Estimates, from a fitted model

Columns: ML-estimated fundamental gap [eV]; ML-estimated formation enthalpy per atom [eV/atom]; ML-estimated thermal conductivity [W/(m K)]; ML-estimated bulk modulus [GPa]; ML-estimated melting temperature T_m [kelvins]
Rb<sub>3</sub>Dy<sub>2</sub>I<sub>9</sub>, 3.39, -1.7, 0.446, 12, 949
K<sub>0.3</sub>Cs<sub>0.7</sub>IO<sub>4</sub>, 3.54, -0.77, 1.17, 19, 708
InLa2N3 (space group C2/c), 1.84, -1.1, 3.33, 110, 1744
NaBeP, 2.08, -0.57, 14.6, 49, 1438
KMgBr3, 6.22, -1.9, 0.84, 21, 790
Ba<sub>3</sub>C<sub>3</sub>F<sub>2</sub>K<sub>2</sub>O<sub>9</sub> (space group #194), 6.10, -2.6, 1.23, 49, 1308
ordered Sr<sub>1.5</sub>Ca<sub>0.5</sub>SiO<sub>4</sub>, 6.80, -3.4, 2.11, 100, 2137
YRuNbO6, 1.18, -2.6, 3.09, 160, 1824
Sr<sub>2</sub>GdTaO<sub>6</sub>, 4.66, -3.5, 2.50, 140, 2598
AlCdBO<sub>4</sub>, 4.56, -2.6, 4.06, 150, 1652
BaCrGa2P4O17, 2.68, -2.5, 2.74, 59, 1189
CuHgGaTe<sub>3</sub>, 0.69, -0.28, 1.16, 47, 964
K<sub>2</sub>Pb(HS)<sub>6</sub>, 2.34, -0.51, 0.85, 14, 579
K<sub>0.6</sub>Na<sub>2.4</sub>Sb (space group #194), 1.10, -0.55, 1.49, 20, 1013
Ge<sub>0.91</sub>Sn<sub>0.09</sub>, 0.49, 0.00, 7.0, 72, 878
Cd<sub>0.18</sub>Mn<sub>0.82</sub>SF<sub>0.06</sub>, 2.43, -1.0, 2.22, 58, 1474
CrH6C2SeF3, 3.23, -0.9, 1.54, 15, 439
Bi<sub>0.2</sub>Sb<sub>1.8</sub>S<sub>3</sub>, 1.51, -0.28, 0.89, 30, 842
CsCaH<sub>0.06</sub>F<sub>2.94</sub>, 10.67, -3.7, 1.87, 49, 1299
ZnHg3(OCl2)2, 2.79, -0.9, 0.60, 32, 701
CaZrO<sub>0.69</sub>S<sub>2.31</sub> (space group #62), 2.46, -2.4, 2.00, 90, 1699
ZnIn<sub>8</sub>Ge<sub>2</sub>Se<sub>15</sub>, 1.62, -0.59, 1.05, 36, 1129
TlAsP<sub>2</sub>S<sub>6</sub>, 2.31, -0.35, 0.90, 18, 721
Cs0.95K0.05NdO2, 4.30, -2.9, 1.57, 75, 1918
RbLaSbS<sub>4</sub>, 2.42, -1.4, 0.82, 25, 1132
In2Te2O, 1.23, -0.80, 1.10, 25, 938
Li<sub>1.92</sub>O<sub>0.08</sub>ZrN<sub>2</sub>, 2.53, -1.4, 8.2, 120, 1821
AsIrS, 1.62, -0.70, 15.5, 180, 1881
Sr<sub>2</sub>FeH<sub>6</sub>C<sub>3</sub>N<sub>8</sub>, 2.66, -0.45, 1.92, 47, 913
Eu<sub>2</sub>ZnPb<sub>2</sub>S<sub>6</sub>O, 1.32, -1.4, 0.92, 56, 1288
Cu<sub>1.36</sub>Bi<sub>0.64</sub>O, 1.16, -0.61, 3.04, 55, 1018
BaZrS<sub>0.83</sub>Se<sub>2.17</sub>, 1.38, -2.0, 0.92, 61, 1679